crystal; space group; theory; α_dir(589 nm) [per μm]
C17H14Br2O3; P-1, No. 2; ML-r2SCAN+rVV10 shifted to the HSE06 gap; 0.0
Ba7H2I2N3Cl; C2, No. 5; ML-r2SCAN shifted to the HSE06 gap; 0.0
K2AgCl7; I4/mmm; ML-r2SCAN+rVV10 shifted to the HSE06 gap; 30.7
GeSCN; C2, No. 5; ML-r2SCAN shifted to the HSE06 gap; 0.0
Sr5Sb3H; P6_3/mcm, No. 193; ML-r2SCAN+rVV10 shifted to the HSE06 gap; 10.2
Cd2Al6Rb11As11; P-1, No. 2; ML-r2SCAN+rVV10 shifted to the HSE06 gap; 3.0
LiBiMo2O8; P-3; ML-r2SCAN shifted to the HSE06 gap; 0.0
Li2ZrMoN4; Pmn21; ML-r2SCAN shifted to the HSE06 gap; 0.0
Cd2TeS; C2/c, No. 15; ML-r2SCAN+rVV10 shifted to the HSE06 gap; 4.3
C13H11ClCaN3; Cmc2_1, No. 36; ML-r2SCAN+rVV10 shifted to the HSE06 gap; 0.0
Ti2I3Br3; P-62m, No. 189; ML-r2SCAN+U+rVV10 shifted to the HSE06 gap; 0.0
C4H20Br8V2O4Sb2; P2_1/c, No. 14; ML-r2SCAN shifted to the HSE06 gap + SOC; 0.0